Estimated by a model fitted to DFT

Ti(0001)/Ta2C(0001) interface by ML-predicted r2SCAN+rVV10 (remark: this method has passed no lab check, and failed one on pairs that react) → interface separation energy 5.1 J m-2
tetragonal Ba3In2O6(001)/hexagonal BeO(10-10) interface by ML-predicted r2SCAN+rVV10 → work of separation per unit area 1.62 J m-2
cubic YRh2(111)/orthorhombic RbO(011) interface by ML-predicted r2SCAN+rVV10 (remark: this method failed a lab check: work of separation) → work of separation per unit area 1.09 J m-2
Fd-3m YPt2(111) on R-3m Bi(01-12) by ML-predicted r2SCAN+rVV10 → work of separation per unit area 2.06 J m-2